Task: estimate the ML-r²SCAN+rVV10 with HSE06 band edges result for P63/mmc YSF(10-10) on Pm-3m SrTiO3(110), fit 2.
Answer: valence band offset (YSF relative to SrTiO3) 1.3 eV

Q: What does ML-r²SCAN+rVV10 with HSE06 band edges give for the ferroelectric orthorhombic ZrO2(110)/Ca2Ta2O7(110) heterojunction?
A: The valence band offset (ZrO2 relative to Ca2Ta2O7) is -1.3 eV.

Task: estimate the ML-r²SCAN+rVV10 with HSE06 band edges result for Pm-3m KMgH3(110) on Pm-3m RbMnF3(100).
Answer: valence band offset (KMgH3 relative to RbMnF3) 1.0 eV

Q: What does ML-r²SCAN+rVV10 with HSE06 band edges give for the Bi2O3(010)/Cu2GeS3(010) heterojunction?
A: The valence band offset (Bi2O3 relative to Cu2GeS3) is -1.3 eV.

Q: What does ML-r²SCAN+rVV10 with HSE06 band edges give for the tetragonal GeO2(100)/AlInN2(100) [wurtzite (11-20)] heterojunction?
A: The valence band offset (GeO2 relative to AlInN2) is -1.7 eV.

Q: What does ML-r²SCAN+rVV10 with HSE06 band edges give for the PrScO3(001)/RbLaSe2(0001) heterojunction (remark: 4f levels left out)?
A: The valence band offset (PrScO3 relative to RbLaSe2) is -3.4 eV.

Q: What does ML-r²SCAN+rVV10 with HSE06 band edges give for the Sr4P2O(001)/hexagonal CdS(0001)A heterojunction?
A: The valence band offset (Sr4P2O relative to CdS) is 1.3 eV.

Task: estimate the ML-r²SCAN+rVV10 with HSE06 band edges result for F-43m ZnTe(110) on P63/mmc WS2(0001).
Answer: valence band offset (ZnTe relative to WS2) 0.0 eV

Q: What does ML-r²SCAN+rVV10 with HSE06 band edges give for the K2PdCl4(100)/monoclinic BiVO4(010) heterojunction?
A: The valence band offset (K2PdCl4 relative to BiVO4) is 1.3 eV.

Task: estimate the ML-r²SCAN+rVV10 with HSE06 band edges result for the orthorhombic CsPbBr3(010)/RbDyO2(0001) heterojunction (remark: 4f levels left out).
Answer: valence band offset (CsPbBr3 relative to RbDyO2) -1.6 eV

Task: estimate the ML-r²SCAN+rVV10 with HSE06 band edges result for the Gd3NbO7(010)/SrSe(100) heterojunction (remark: 4f levels left out).
Answer: valence band offset (Gd3NbO7 relative to SrSe) -1.1 eV

Q: What does ML-r²SCAN+rVV10 with HSE06 band edges give for the LiOH(001)/SrZnF4(001) heterojunction?
A: The valence band offset (LiOH relative to SrZnF4) is 2.7 eV.

Task: estimate the ML-r²SCAN+rVV10 with HSE06 band edges result for the Sr4As2O(001)/Ba2ZrO4(001) heterojunction.
Answer: valence band offset (Sr4As2O relative to Ba2ZrO4) 2.7 eV

Q: What does ML-r²SCAN+rVV10 with HSE06 band edges give for the trigonal GeO2(10-10)/Pb2OClF(001) heterojunction?
A: The valence band offset (GeO2 relative to Pb2OClF) is -2.1 eV.

Q: What does ML-r²SCAN+rVV10 with HSE06 band edges give for the Sb2Te3(0001)/AlGa3N4(010) [wurtzite (11-20)] heterojunction?
A: The valence band offset (Sb2Te3 relative to AlGa3N4) is 1.3 eV.

Q: What does ML-r²SCAN+rVV10 with HSE06 band edges give for the ZnSnF6(01-12)/ZnO(10-10) heterojunction?
A: The valence band offset (ZnSnF6 relative to ZnO) is -3.0 eV.

Q: What does ML-r²SCAN+rVV10 with HSE06 band edges give for the KCl(110)/SrTiO3(100) heterojunction, lattice match 3?
A: The valence band offset (KCl relative to SrTiO3) is -0.5 eV.

Q: What does ML-r²SCAN+rVV10 with HSE06 band edges give for Fm-3m CaO(100) on Imma Zn2SnO4(100) [spinel (110)]?
A: The valence band offset (CaO relative to Zn2SnO4) is 0.3 eV.

Q: What does ML-r²SCAN+rVV10 with HSE06 band edges give for the ZnSe(110)/Rb2ZnCl4(001) heterojunction?
A: The valence band offset (ZnSe relative to Rb2ZnCl4) is 2.4 eV.

Task: estimate the ML-r²SCAN+rVV10 with HSE06 band edges result for the SrZrN2(10-14)/CaMg2Sb2(10-11) heterojunction.
Answer: valence band offset (SrZrN2 relative to CaMg2Sb2) -0.9 eV

Task: estimate the ML-r²SCAN+rVV10 with HSE06 band edges result for the SiC(100) [F-43m]/InGaZnO4(11-20) heterojunction.
Answer: valence band offset (SiC relative to InGaZnO4) 1.8 eV

Q: What does ML-r²SCAN+rVV10 with HSE06 band edges give for the LaTaO4(001)/MgAl2Se4(0001) heterojunction?
A: The valence band offset (LaTaO4 relative to MgAl2Se4) is -1.5 eV.

Q: What does ML-r²SCAN+rVV10 with HSE06 band edges give for Pmc21 AlInN2(100) [wurtzite (11-20)] on Cmc21 SrBi2Ta2O9(100)?
A: The valence band offset (AlInN2 relative to SrBi2Ta2O9) is 1.0 eV.

Q: What does ML-r²SCAN+rVV10 with HSE06 band edges give for the Sc2Si2O7(110)/MoO3(100) heterojunction?
A: The valence band offset (Sc2Si2O7 relative to MoO3) is 1.4 eV.

Task: estimate the ML-r²SCAN+rVV10 with HSE06 band edges result for the Ba2BiSbO6(11-20)/AlF3(11-20) heterojunction.
Answer: valence band offset (Ba2BiSbO6 relative to AlF3) 5.1 eV

Q: What does ML-r²SCAN+rVV10 with HSE06 band edges give for R-3m Bi2Se3(0001) on Ima2 Ba2In2O5(100)?
A: The valence band offset (Bi2Se3 relative to Ba2In2O5) is 0.0 eV.

Task: estimate the ML-r²SCAN+rVV10 with HSE06 band edges result for the RhF3(10-14)/cubic C(111) heterojunction, lattice match 2.
Answer: valence band offset (RhF3 relative to C) 0.6 eV

Q: What does ML-r²SCAN+rVV10 with HSE06 band edges give for the In4Se3(010)/SiO2(100) [P4_12_12] heterojunction?
A: The valence band offset (In4Se3 relative to SiO2) is 4.1 eV.

Task: estimate the ML-r²SCAN+rVV10 with HSE06 band edges result for Fm-3m NaCl(100) on Fm-3m KF(100).
Answer: valence band offset (NaCl relative to KF) 1.3 eV

Q: What does ML-r²SCAN+rVV10 with HSE06 band edges give for the ZnO(0001)A/MgTiO3(0001) heterojunction?
A: The valence band offset (ZnO relative to MgTiO3) is 1.6 eV.

Task: estimate the ML-r²SCAN+rVV10 with HSE06 band edges result for the Sm2O2Se(01-11)/hexagonal GaN(11-20) heterojunction (remark: 4f levels left out).
Answer: valence band offset (Sm2O2Se relative to GaN) 0.6 eV

Q: What does ML-r²SCAN+rVV10 with HSE06 band edges give for the tetragonal GeO2(100)/ZrSe3(001) heterojunction?
A: The valence band offset (GeO2 relative to ZrSe3) is -3.5 eV.